formula	method	remark	conduction band lineup (second layer measured from the first layer) [eV]
MgS0.5625Se0.4375/InP on InP(001)	ML-HSE06 + spin-orbit coupling	this method failed a lab check	-0.88
interface of CdSe with In$_x$Ga$_{1-x}$Sb (x = 0.0625) on a (110) InAs substrate	ML-HSE06 + spin-orbit coupling	this method failed a lab check	0.66
interface of In$_{0.5}$Ga$_{0.5}$As$_{0.875}$Sb$_{0.125}$ with AlAs$_{1-x}$Sb$_x$ (x = 0.5) on a (001) InP substrate	ML-HSE06 + spin-orbit coupling	this method failed a lab check	0.86
interface of In$_{0.25}$Al$_{0.375}$Ga$_{0.375}$As with In$_x$Al$_{1-x}$As (x = 0.0625) on a (001) In$_{0.75}$Al$_{0.25}$As substrate	ML-HSE06 + spin-orbit coupling	this method failed a lab check	0.28
interface of AlP$_{1-x}$Sb$_x$ (x = 0.375) with Al$_{0.1875}$Ga$_{0.8125}$As$_{0.5625}$P$_{0.4375}$ on a (110) Ge substrate	ML-HSE06 + spin-orbit coupling	this method failed a lab check	0.40
interface of In$_x$Ga$_{1-x}$P (x = 0.125) with GaAs$_{1-x}$P$_x$ (x = 0.4375) on a (110) Ge substrate	ML-HSE06 + spin-orbit coupling	this method failed a lab check	-0.02
In0.375Ga0.625As0.125Sb0.875/In0.6875Al0.3125As0.875Sb0.125 on AlAs0.375Sb0.625(001)	ML-HSE06 + spin-orbit coupling	this method failed a lab check	-0.33
interface of Si$_{1-x}$Ge$_x$ (x = 0.1875) with Cr on a (110) Si substrate	ML-HSE06 + spin-orbit coupling	this method failed a lab check	0.22
interface of In$_{0.125}$Al$_{0.8125}$Ga$_{0.0625}$Sb with InAs on a (001) InP substrate	ML-HSE06 + spin-orbit coupling	this method failed a lab check	-1.03
interface of CdS$_{1-x}$Se$_x$ (x = 0.9375) with GaSb on a (001) In$_{0.75}$Al$_{0.25}$As substrate	ML-HSE06 + spin-orbit coupling	this method failed a lab check	0.83
interface of Al$_{0.9375}$Ga$_{0.0625}$As$_{0.9375}$Sb$_{0.0625}$ with MgSe on a (001) AlAs substrate	ML-HSE06 + spin-orbit coupling	this method failed a lab check	0.04
interface of Al$_x$Ga$_{1-x}$P (x = 0.125) with AlAs on a (001) GaAs substrate	ML-HSE06 + spin-orbit coupling	this method failed a lab check	0.09
interface of In$_x$Ga$_{1-x}$As (x = 0.875) with Al$_{0.625}$Ga$_{0.375}$As$_{0.25}$Sb$_{0.75}$ on a (001) In$_{0.1875}$Al$_{0.8125}$As substrate	ML-HSE06 + spin-orbit coupling	this method failed a lab check	0.91
In0.6875Al0.3125As0.75P0.25/In0.1875Ga0.8125As0.75Sb0.25 on GaAs(110)	ML-HSE06 + spin-orbit coupling	this method failed a lab check	0.01
interface of In$_x$Ga$_{1-x}$N (x = 0.3125) with Mg$_{0.375}$Cd$_{0.125}$Zn$_{0.5}$O on a (0001) In$_{0.08}$Ga$_{0.92}$N substrate	ML-HSE06 + spin-orbit coupling	this method failed a lab check	0.62
interface of In$_{0.375}$Ga$_{0.625}$As$_{0.875}$Sb$_{0.125}$ with In$_{0.1875}$Al$_{0.8125}$As$_{0.125}$Sb$_{0.875}$ on a (001) CdTe substrate	ML-HSE06 + spin-orbit coupling	this method failed a lab check	1.38
interface of GaAs$_{1-x}$Sb$_x$ (x = 0.5625) with In$_x$Al$_{1-x}$As (x = 0.6875) on a (001) AlAs$_{0.75}$Sb$_{0.25}$ substrate	ML-HSE06 + spin-orbit coupling	this method failed a lab check	-0.31
interface of Al$_{0.25}$Ga$_{0.75}$As$_{0.25}$Sb$_{0.75}$ with AlAs$_{1-x}$Sb$_x$ (x = 0.625) on a (001) GaSb substrate	ML-HSE06 + spin-orbit coupling	this method failed a lab check	0.26
interface of Al$_{0.375}$Ga$_{0.625}$As$_{0.625}$P$_{0.375}$ with Hg$_x$Zn$_{1-x}$Se (x = 0.5625) on a (001) GaAs substrate	ML-HSE06 + spin-orbit coupling	this method failed a lab check	-1.24
interface of ZnSe with GaAs$_{1-x}$Sb$_x$ (x = 0.0625) on a (001) Ge substrate	ML-HSE06 + spin-orbit coupling	this method failed a lab check	-0.14
interface of In$_{0.1875}$Al$_{0.8125}$As$_{0.25}$Sb$_{0.75}$ with Al$_{0.625}$Ga$_{0.375}$As$_{0.5}$Sb$_{0.5}$ on a (001) GaSb substrate	ML-HSE06 + spin-orbit coupling	this method failed a lab check	-0.26
interface of Si$_{0.59375}$Ge$_{0.28125}$Sn$_{0.125}$ with Si$_{1-x}$Sn$_x$ (x = 0.125) on a (001) Si$_{0.75}$Ge$_{0.25}$ substrate	ML-HSE06 + spin-orbit coupling	this method failed a lab check	-0.11
GaAs0.125Sb0.875/In0.6875Al0.3125Sb on GaSb(001)	ML-HSE06 + spin-orbit coupling	this method failed a lab check	0.37
interface of InAs$_{1-x}$P$_x$ (x = 0.625) with Al$_x$Ga$_{1-x}$As (x = 0.1875) on a (001) InP substrate	ML-HSE06 + spin-orbit coupling	this method failed a lab check	0.24
In0.1875Al0.8125Sb/MgS0.25Se0.4375Te0.3125 on InAs(110)	ML-HSE06 + spin-orbit coupling	this method failed a lab check	-0.22
interface of Hg$_{0.0625}$Cd$_{0.8125}$Mg$_{0.125}$S$_{0.125}$Se$_{0.875}$ with MgSe$_{1-x}$Te$_x$ (x = 0.1875) on a (110) GaSb substrate	ML-HSE06 + spin-orbit coupling	this method failed a lab check	1.16
interface of GaAs$_{1-x}$Sb$_x$ (x = 0.625) with GaAs on a (110) Ge substrate	ML-HSE06 + spin-orbit coupling	this method failed a lab check	0.02
interface of In$_x$Ga$_{1-x}$Sb (x = 0.1875) with Al$_x$Ga$_{1-x}$Sb (x = 0.9375) on a (001) GaSb substrate	ML-HSE06 + spin-orbit coupling	this method failed a lab check	0.53
interface of InP with Al$_x$Ga$_{1-x}$As (x = 0.375) on a (001) AlAs substrate	ML-HSE06 + spin-orbit coupling	this method failed a lab check	0.45
interface of Al$_{0.5}$Ga$_{0.5}$As$_{0.9375}$Sb$_{0.0625}$ with AlAs$_{1-x}$P$_x$ (x = 0.125) on a (110) Ge substrate	ML-HSE06 + spin-orbit coupling	this method failed a lab check	-0.26
In0.4375Ga0.5625P0.875Sb0.125/Al0.4375Ga0.5625As0.9375Sb0.0625 on In0.25Al0.75As(001)	ML-HSE06 + spin-orbit coupling	this method failed a lab check	0.21
interface of In$_{0.9375}$Al$_{0.0625}$As$_{0.9375}$Sb$_{0.0625}$ with AlAs on a (001) GaSb substrate	ML-HSE06 + spin-orbit coupling	this method failed a lab check	0.73